Machine-learning estimates, not calculations

compound  symmetry  system  theory  remark  result
monoclinic HfO2  P21/c  Na on Hf's site next to Sr on Hf's site  ML-hybrid DFT (HSE06)  -  complex binding energy (energy released on pairing) for Na$_{\mathrm{Hf}}$[3−] + Sr$_{\mathrm{Hf}}$[2−] → (Na$_{\mathrm{Hf}}$-Sr$_{\mathrm{Hf}}$)[5−] -1.05 eV
alpha-Al2O3  R-3c  Ca on Al's site next to Si on O's site  ML-estimated hybrid DFT (HSE06)  -  complex binding energy (energy released on pairing) for Fermi level at the conduction band minimum -0.37 eV
bixbyite Sc$_2$O$_3$  -  Cd-for-Sc substitution neighboring a Cr interstitial defect  ML-predicted hybrid DFT (HSE06)  -  complex binding energy (energy released on pairing) for Cd$_{\mathrm{Sc}}$[−] + Cr$_{\mathrm{i}}$[3+] → (Cd$_{\mathrm{Sc}}$-Cr$_{\mathrm{i}}$)[2+] 1.36 eV
α-GaN  -  As-for-Ga substitution neighboring a S-for-N substitution  estimated hybrid DFT (HSE06)  shallow levels aren't counted  E(3+/+) - E$_{VBM}$ 1.58 eV